Q: What does ML-r²SCAN+SOC give for C8H7BrN2 in Pm?
A: The r2SCAN gap with the coupling is 3.10 eV.

Task: estimate the ML-r²SCAN+SOC result for C5H5N3O in P21/c.
Answer: r2SCAN gap with the coupling 3.10 eV

Q: What does ML-r²SCAN+SOC give for ZnSiF6 (zinc hexafluorosilicate) in R-3?
A: The r2SCAN gap with the coupling is 7.03 eV.

Task: estimate the ML-r²SCAN+SOC result for LaBa3H2O14F in Imm2.
Answer: r2SCAN gap with the coupling 2.38 eV

Q: What does ML-r²SCAN+SOC give for Po2SeO7 in Pmn21?
A: The r2SCAN gap with the coupling is 2.74 eV.

Q: What does ML-r²SCAN+SOC give for Ca4AgP3 in C2?
A: The r2SCAN gap with the coupling is 0.89 eV.

Task: estimate the ML-r²SCAN+SOC result for PtN4H6Cl4 in C2/m.
Answer: r2SCAN gap with the coupling 2.14 eV

Q: What does ML-r²SCAN+SOC give for Ba5As2OS in Cmc21?
A: The r2SCAN gap with the coupling is 0.98 eV.

Q: What does ML-r²SCAN+SOC give for CuAl3O6 in Pna21?
A: The r2SCAN gap with the coupling is 1.01 eV.

Task: estimate the ML-r²SCAN+SOC result for Sb2S3 (antimony trisulfide) in C2/m.
Answer: r2SCAN gap with the coupling 1.21 eV

Q: What does ML-r²SCAN+SOC give for ZnAgKCl4 in P21/m?
A: The r2SCAN gap with the coupling is 3.52 eV.

Q: What does ML-r²SCAN+SOC give for BaZrGe2O7 in C2?
A: The r2SCAN gap with the coupling is 4.54 eV.

Q: What does ML-r²SCAN+SOC give for Sr2GeTe2S2 in P21/m?
A: The r2SCAN gap with the coupling is 0.63 eV.

Task: estimate the ML-r²SCAN+SOC result for Si2Se3 in P1.
Answer: r2SCAN gap with the coupling 2.13 eV

Q: What does ML-r²SCAN+SOC give for InSrNaF6 in P-31c?
A: The r2SCAN gap with the coupling is 6.42 eV.

Q: What does ML-r²SCAN+SOC give for TeS2 (tellurium disulfide) in R-3m?
A: The r2SCAN gap with the coupling is 0.35 eV.

Task: estimate the ML-r²SCAN+SOC result for C15H11SnCl2N2 in C2/c.
Answer: r2SCAN gap with the coupling 1.42 eV

Q: What does ML-r²SCAN+SOC give for K2Ge2Se5 in C2/c?
A: The r2SCAN gap with the coupling is 1.97 eV.

Q: What does ML-r²SCAN+SOC give for WPbBaO6 in P312?
A: The r2SCAN gap with the coupling is 2.29 eV.

Task: estimate the ML-r²SCAN+SOC result for AuCa4P3 in P63/mmc.
Answer: r2SCAN gap with the coupling 0.48 eV

Q: What does ML-r²SCAN+SOC give for Ac2S3 (actinium sulfide) in Pnma?
A: The r2SCAN gap with the coupling is 1.51 eV.

Q: What does ML-r²SCAN+SOC give for MnTl2Br2Cl2 in Ama2?
A: The r2SCAN gap with the coupling is 3.02 eV.

Q: What does ML-r²SCAN+SOC give for C5H5CoN6O in P21/c?
A: The r2SCAN gap with the coupling is 2.65 eV.

Q: What does ML-r²SCAN+SOC give for SrP5 in P21?
A: The r2SCAN gap with the coupling is 0.78 eV.

Q: What does ML-r²SCAN+SOC give for C16H20N8O8Mg in P-1?
A: The r2SCAN gap with the coupling is 3.09 eV.

Task: estimate the ML-r²SCAN+SOC result for NbLaBa2O6 in I4/m.
Answer: r2SCAN gap with the coupling 3.62 eV

Q: What does ML-r²SCAN+SOC give for In8H8Br2O2 in P21/c?
A: The r2SCAN gap with the coupling is 1.05 eV.

Task: estimate the ML-r²SCAN+SOC result for Na2CdCuO2 in P42/mnm.
Answer: r2SCAN gap with the coupling 0.49 eV

Q: What does ML-r²SCAN+SOC give for C14H15Cl2BeN3 in P-1?
A: The r2SCAN gap with the coupling is 2.66 eV.

Task: estimate the ML-r²SCAN+SOC result for Na2Ti(SbO4)2 in P-3.
Answer: r2SCAN gap with the coupling 3.45 eV

Task: estimate the ML-r²SCAN+SOC result for C9H4N3OTcTl in P21/c.
Answer: r2SCAN gap with the coupling 1.56 eV

Task: estimate the ML-r²SCAN+SOC result for Al3Ta2Tm2Sb3O20 in I4mm (remark: 4f levels left out).
Answer: r2SCAN gap with the coupling 3.08 eV